Crystal & Symmetry & Theory & Result \\
\hline
Cr2Pd3Ru2Rh2Au & No. 47 & ML-r2SCAN meta-GGA & unscreened plasma frequency 4.30 eV \\
Pa6Ru5Cu & No. 71 & ML-r2SCAN meta-GGA & unscreened plasma frequency 3.52 eV \\
NiCo2Pt & No. 119 & ML-r2SCAN meta-GGA & unscreened plasma frequency 6.14 eV \\
CaHf3Sc5Ga2NiPt2 & No. 40 & ML-r2SCAN meta-GGA & unscreened plasma frequency 2.07 eV \\
Al4Ga3Fe10Re12 & No. 107 & ML-r2SCAN meta-GGA & unscreened plasma frequency 2.06 eV \\
TbAl2C2 & P-3m1 & ML-r2SCAN meta-GGA & plasma energy ħω_p (r2SCAN) 4.72 eV \\
TiTaMn6 & No. 25 & ML-r2SCAN meta-GGA & unscreened plasma frequency 1.91 eV \\
La2Al3SiNi2 & No. 63 & ML-r2SCAN meta-GGA & unscreened plasma frequency 3.05 eV \\
Ba3Si3Bi2As & Pnma & ML-r2SCAN+rVV10 & unscreened plasma frequency 2.48 eV \\
GdIrIn & No. 189 & ML-r2SCAN meta-GGA & unscreened plasma frequency 3.01 eV \\
CuAu3Al & Cmcm & ML-r2SCAN meta-GGA & unscreened plasma frequency 7.23 eV \\
SrCaAgSi3 & No. 69 & ML-r2SCAN meta-GGA & unscreened plasma frequency 1.68 eV \\
Mn2RuSn & Pmmn & ML-r2SCAN meta-GGA & unscreened plasma frequency 2.76 eV \\
Ca8MgZn18In6Pd3 & No. 65 & ML-r2SCAN meta-GGA & unscreened plasma frequency 3.80 eV \\
Ti5VRh6 & Immm & ML-r2SCAN meta-GGA & unscreened plasma frequency 2.66 eV \\
ScCo2SiC & No. 63 & ML-r2SCAN meta-GGA & unscreened plasma frequency 3.14 eV \\